# Values estimated by a neural network for possibly hypothetical materials (not calculations)

crystal  theory  electron injection barrier [eV]
CuPd(110) on HfO₂(001) (tetragonal zirconia structure)  ML-r²SCAN+rVV10 with HSE06 band edges  2.07
Ir(111) on NaTaO3(120) (orthorhombic perovskite structure)  ML-r²SCAN+rVV10 with HSE06 band edges  0.86
Be(0001) on LiCl(001) (rock salt structure)  ML-r²SCAN+rVV10 with HSE06 band edges  5.15
CoAl(110) on ZnTiO₃(0001) (ilmenite structure)  ML-r²SCAN+rVV10 with HSE06 band edges  1.64
Cu(001) on Y₂Si₂O₇(111) (thortveitite structure)  ML-r²SCAN+rVV10 with HSE06 band edges  2.36
Re(0001) on CaO(001) (rock salt structure)  ML-r²SCAN+rVV10 with HSE06 band edges  2.47
Ir(111) on LaAlO₃(10−10) (rhombohedral perovskite structure)  ML-r²SCAN+rVV10 with HSE06 band edges  2.57
Pt(111) on Y2O3(110) (bixbyite structure)  ML-r²SCAN+rVV10 with HSE06 band edges  3.10
Bi(0001) on LaOBr(001) (matlockite structure)  ML-r²SCAN+rVV10 with HSE06 band edges  1.56
Mo(110) on GaN(11−20) (wurtzite structure)  ML-r²SCAN+rVV10 with HSE06 band edges  1.01
RuAl(110) on SrF₂(111) (fluorite structure)  ML-r²SCAN+rVV10 with HSE06 band edges  3.27
Ag(111) on GeO₂(110) (rutile structure)  ML-r²SCAN+rVV10 with HSE06 band edges  0.35
Zn(0001) on Sc2Si2O7(111) (thortveitite structure)  ML-r²SCAN+rVV10 with HSE06 band edges  2.00
Cu(111) on TiO2-ended BaTiO3(001) (cubic perovskite structure)  ML-r²SCAN+rVV10 with HSE06 band edges  0.00
Re(0001) on HfO₂(110) (polar orthorhombic hafnia structure)  ML-r²SCAN+rVV10 with HSE06 band edges  2.58
Pd(001) on Li₂O(111) (antifluorite structure)  ML-r²SCAN+rVV10 with HSE06 band edges  4.75
Cd(0001) on MgO(001) (rock salt structure)  ML-r²SCAN+rVV10 with HSE06 band edges  3.58
NiAl(110) on Nb₂O₅(111) (B-type pentoxide structure)  ML-r²SCAN+rVV10 with HSE06 band edges  0.39
Au(111) on La₂SiO₅(100) (X1 oxyorthosilicate structure)  ML-r²SCAN+rVV10 with HSE06 band edges  3.83
Ru(0001) on MgAl₂O₄(001) (spinel structure)  ML-r²SCAN+rVV10 with HSE06 band edges  3.33
Cu(111) on Bi₂O₃(010) (bismite structure)  ML-r²SCAN+rVV10 with HSE06 band edges  1.25
Zn(0001) on Sn-ended CaSnO3(010) (orthorhombic perovskite structure)  ML-r²SCAN+rVV10 with HSE06 band edges  1.14
Mo(110) on Mg-terminated KMgF₃(001) (cubic perovskite structure)  ML-r²SCAN+rVV10 with HSE06 band edges  4.05
Ta(110) on Si₃N₄(0001) (α-silicon nitride structure)  ML-r²SCAN+rVV10 with HSE06 band edges  3.62
Ga(010) on LaInO₃(001) (orthorhombic perovskite structure)  ML-r²SCAN+rVV10 with HSE06 band edges  1.23
Ir(001) on YVO₄(110) (zircon structure)  ML-r²SCAN+rVV10 with HSE06 band edges  0.75
Au(001) on CaCO₃(10−14) (calcite structure)  ML-r²SCAN+rVV10 with HSE06 band edges  4.36
Pd(111) on SnO₂(101) (rutile structure)  ML-r²SCAN+rVV10 with HSE06 band edges  0.36
Ga(010) on Bi₂O₃(−101) (bismite structure)  ML-r²SCAN+rVV10 with HSE06 band edges  1.32
RuAl(110) on LiTaO3(11−20) (lithium niobate structure)  ML-r²SCAN+rVV10 with HSE06 band edges  1.49
TiAl(101) on MgWO4(010) (wolframite structure)  ML-r²SCAN+rVV10 with HSE06 band edges  0.44
Tl(0001) on Al₂SiO₅(001) (andalusite structure)  ML-r²SCAN+rVV10 with HSE06 band edges  3.14